Mg5Sr3 [Cmmm, No. 65]
functional: ML-DFT-r2SCAN
Pugh ratio (K/G): 1.8

Zn2NiLa [Pm, No. 6]
functional: ML-DFT-r2SCAN
resistivity × MFP, worst axis: 30 ×10⁻¹⁶ Ω m²

Ca2RuPtO6 [P21/c]
functional: ML-DFT-r2SCAN
density: 6.8 g/cm³

AgInNbSe4 [R3m, No. 160]
functional: ML-r²SCAN+rVV10
fraction of incident sunlight absorbed by an opaque specimen: 67 %